A fitted model's guesses for known or invented materials (not calculations)

Calculations on P63/mmc C(0001) on Pnma BaCO3(001) with ML-r2SCAN+rVV10 with HSE06 band edges (remark: this method failed a lab check) yield an electron barrier height of 5.06 eV. With ML-r2SCAN+rVV10 with HSE06 band edges, we obtain for a film of hexagonal NiAs(10-10) on grossite CaAl4O7(110) (remark: this method failed a lab check) an electron barrier height of 2.56 eV. Calculations on Im-3m Cs(110) on Fm-3m PbS(100) with ML-r2SCAN+rVV10 with HSE06 band edges (remark: this method failed a lab check) yield an electron barrier height of -0.69 eV. With ML-r2SCAN+rVV10 with HSE06 band edges, we obtain for P-3m1 TiTe2(0001) on Cmc21 Zn2PN3(100) (remark: this method failed a lab check) an electron barrier height of 3.37 eV. With ML-r2SCAN+rVV10 with HSE06 band edges, we obtain for a film of hcp Lu(0001) on rock-salt NaI(100), fit 2 (remark: this method failed a lab check) an electron barrier height of 0.59 eV. With ML-r2SCAN+rVV10 with HSE06 band edges, we obtain for a film of orthorhombic ScGe2(010) on cubic NaBr(100) (remark: this method failed a lab check) an electron barrier height of 0.81 eV. With ML-r2SCAN+rVV10 with HSE06 band edges, we obtain for a film of rhombohedral PtTe(0001) on antifluorite Li2O(111), fit 2 (remark: this method failed a lab check) an electron barrier height of 5.37 eV. Calculations on a film of hexagonal Ti2AlC(0001) on cubic BaTe(100), fit 2 with ML-r2SCAN+rVV10 with HSE06 band edges (remark: this method failed a lab check) yield an electron barrier height of -0.05 eV.